Properties predicted by machine learning for real and hypothetical materials:

| Formula | Space group | Functional | Remark | Result |
|---|---|---|---|---|
| (221)-oriented Ti$_2$NbO$_6$ surface | P4$_2$/mnm, tetragonal | ML-r2SCAN | - | adsorption energy of H2O by r2SCAN -0.96 eV |
| Na$_6$SiGeB$_6$O$_{16}$ | P1, triclinic | ML-HSE06 | - | electronic permittivity 2.39 |
| Hg$_{0.1875}$Zn$_{0.25}$Cd$_{0.4375}$Mg$_{0.125}$Te–CdS$_{0.1875}$Se$_{0.0625}$Te$_{0.75}$ heterointerface (substrate: MgTe(110)) | - | ML-HSE06+SOC | this method failed a lab check | electron barrier from the first layer into the second -0.24 eV |
| Ti$_5$CoMg$_2$ | P3m1, trigonal | ML-r2SCAN | - | predicted band gap 0.00 eV |